| Formula | Symmetry | System | Theory | Remark | Result |
|---|---|---|---|---|---|
| SrZr$_{0.5}$Ti$_{0.5}$O$_3$/potassium niobate heterostructure on NaTa$_{0.5}$Nb$_{0.5}$O$_3$(001) | - | - | an ML model of a dielectric-dependent hybrid + spin-orbit coupling | this method failed a lab check | valence band offset E$_v$(SrZr$_{0.5}$Ti$_{0.5}$O$_3$) − E$_v$(KNbO$_3$) -0.1 eV |
| amorphous Si47Y29Mo24 oxide | - | - | ML-r2SCAN+rVV10 | a learned potential made the glass | mass density 4.0 g cm⁻³ |
| Ac$_2$HgOsO$_8$ | C2/m, No. 12 | - | ML-DFT-HSE06 | - | optical dielectric constant 4.8 |
| Li$_3$ScTi$_4$Co$_2$Ni$_3$Ge$_5$ | C2, No. 5 | - | ML-DFT-r2SCAN | - | rigidity modulus 93 GPa |
| CaPb$_3$Zr$_4$O$_{12}$ | P1, No. 1 | - | ML-DFT-r2SCAN | - | bulk modulus B$_0$ 125 GPa |
| Sn(100) on In2O3(110) (bixbyite structure) | - | - | ML-r2SCAN+rVV10 with HSE06 band edges | - | E$_c$ − E$_F$ at the interface -0.3 eV |
| MgZnO$_2$ | Pna2$_1$, No. 33 | missing O atom | ML-r2SCAN+rVV10 with HSE06 band edges | further charges may be stable | (0/−1) CTL above the VBM 4.4 eV |
| LaTe on Si(110), with segregated Se | - | - | ML-r2SCAN with HSE06 band edges | this method failed a lab check | E$_c$ − E$_F$ at the interface 0.5 eV |
| BaZrN$_2$ | P4/nmm, No. 129 | at 300 K | ML-DFT-r2SCAN | - | k$_L$ (no isotope scattering) 5 W/(m K) |
| β-Al$_{1.25}$In$_{0.25}$Ga$_{0.5}$O$_3$/β-Al$_{1.5}$In$_{0.25}$Ga$_{0.25}$O$_3$ heterostructure on β-Ga$_2$O$_3$(−201) | - | - | an ML model of a dielectric-dependent hybrid + spin-orbit coupling | this method failed a lab check | valence band offset E$_v$(β-Al$_{1.25}$In$_{0.25}$Ga$_{0.5}$O$_3$) − E$_v$(β-Al$_{1.5}$In$_{0.25}$Ga$_{0.25}$O$_3$) 0.1 eV |
| Ga$_2$Hg$_5$Sb$_3$S$_{10}$ | P2$_1$/m, No. 11 | - | ML-DFT-HSE06 | - | predicted band gap 0.0 eV |
| HoPa$_3$O$_9$ | P2$_1$/m, No. 11 | - | ML-r2SCANh | without LO-TO splitting | highest phonon wavenumber at q = 0 (without LO–TO splitting) 721 1/cm |
| CdZn$_2$Te$_3$ | Cmc2$_1$, No. 36 | - | ML-HSE06+D3 | - | formation energy per atom -0.5 eV/atom |
| amorphous Si50Mg38Ti12 oxide | - | - | ML-DFT-r2SCAN | a learned potential made the glass | ΔE$_{form}$ -3.0 eV/atom |
| La$_4$Rh$_6$O$_{19}$ | I23, No. 197 | - | ML-DFT-r2SCAN | - | formation energy per atom -1.9 eV/atom |
| Ni$_2$CoSe$_4$ | Imma, No. 74 | - | ML-DFT-HSE06 | - | predicted band gap 0.0 eV |